We used a machine-learned model to estimate what the named method would give for every value below; these are not calculations or measurements. Some random noise has been added.

Modelling the O-on-Si substitution next to Au occupying one Si site in SiGe (F-43m) with ML-HSE06, one finds that the pairing energy (isolated neutral defects minus neutral pair, positive if bound) is 1.2 eV.
Here the total binding energy (neutral cluster relative to all its separate neutral parts, positive if bound) for the Sn3AlV complex in silicon is given by ML-HSE06 as about 4.0 eV.
If you need the complex binding energy (sum of the two neutral formation energies minus that of the neutral pair) for the Cd_Ge substitutional defect next to a substitutional Ru atom in germanium, ML-HSE06 gives about 0.5 eV.
The ML-HSE06 functional places the binding energy (neutral pair relative to its separate neutral parts, positive if bound) for Ge (Fd-3m) with a single vanadium interstitial sitting right next to one Cu atom in place of a host Ge atom at 2.12 eV.
Next is Si containing the Na_i defect and a single N atom replacing Si as nearest neighbours, where ML-HSE06 puts the neutral binding energy (referenced to the two isolated neutral defects, positive if pairing is favoured) at 1.0 eV.
Based on ML-HSE06, the binding energy (separated minus paired, all defects neutral) for a pair of adjacent defects in Si (Fd-3m) comprising the Nb_i defect and Co occupying one Si site is estimated at 2.4 eV.
The short answer is that the ML-HSE06 pair binding strength (energy by which the neutral pair lies below its separate neutral constituents) for Na occupying one Si site as a nearest neighbour of one Sb atom in place of a host Si atom in silicon is 2.1 eV.
Property: association energy (energy released on pairing, with all species neutral); system: the 1NN complex of a single Mn interstitial with Ca at a site normally held by Ge in SiGe (F-43m); ML-HSE06 value: 2.3 eV.
For one Bi atom in place of a host Ge atom and one Co atom in an interstitial position in adjacent positions in the Ge lattice, the neutral-state binding energy at the ML-HSE06 level of theory is 0.3 eV.
With ML-HSE06, the neutral complex binding energy for an empty Ge lattice site next to one Au atom in an interstitial position in SiGe, ordered as zinc blende (the real alloy is random) is 3.5 eV.
For the binding energy (neutral pair relative to its separate neutral parts, positive if bound) for one La atom in place of a host Ge atom directly beside the In_Ge substitutional defect in germanium, the ML-HSE06 value is 0.5 eV.
